formula; space group; case; theory; barrier height for migration [eV]
trigonal Ca5Ta4O15; P-3m1, no. 164; O diffusion via vacancies, ion charge: -2, path: the easiest; ML-HSE06 on a learned potential's paths; 0.89